Neural-network predictions (not simulated directly).

| crystal | space group | method | imaginary part of the dielectric constant due to interband transitions at 5 eV |
|---|---|---|---|
| Ir4 Pb2 Rh6 Si4 Y5 | P4/mmm | ML-r2SCAN meta-GGA | 9.3 |